Wherever a method is named below, the value is a machine-learned estimate of what it would give, not a calculation or measurement. Some random noise has been added.

Turning to one Ru atom in an interstitial position and a single Zn interstitial side by side in zircon, ZrSiO4, the estimated HSE06 binding energy (cost of moving the two defects far apart, all species neutral) amounts to about -0.2 eV.
Modelling the 1NN complex of Nb substituting for Be with Zn substituting for Be in BeO with estimated HSE06, one finds that the pair binding energy (energy of the isolated neutral defects minus that of the neutral pair) is 0.9 eV.
Within estimated HSE06, the defect-pair binding energy for the C-on-O substitution as a nearest neighbour of the Ni_Ti substitutional defect in TiO2 (P42/mnm) (remark: all defects neutral) comes to about 2.04 eV.
Turning to the 1NN complex of Hf occupying one Ge site with Sb on the O sublattice in quartz-type GeO2, the estimated HSE06 neutral-state binding energy amounts to about -0.1 eV.
System: the Si_O substitutional defect and the Au-on-Ga substitution on neighbouring sites in Ga2O3 (remark: all defects neutral); functional: estimated HSE06; pair binding energy: 3.6 eV.
Note that the estimated HSE06 defect binding energy (pair and separate parts all uncharged, positive means bound) for the nearest-neighbour configuration of Sb substituting for C and the Ni_Si substitutional defect in 3C-SiC is about 3.5 eV.
The neutral-pair binding energy for Be on the In sublattice directly beside the V_O defect in bixbyite In2O3, according to estimated HSE06, is 3.2 eV.
Note on Li at a site normally held by Cu adjacent to the Hf interstitial in cuprite Cu2O (remark: all defects neutral): binding energy with estimated HSE06 is 0.7 eV.
With estimated HSE06, the pair binding energy (neutral charge states, negative if unbound) for a single Al interstitial captured by a vacant As site in BAs (F-43m) is 5.00 eV.
We report the estimated HSE06 defect-pair binding energy (all species neutral, positive for attraction) for the V_As defect and Li on the Ga sublattice on neighbouring sites in InGaAs2 as about 2.2 eV.
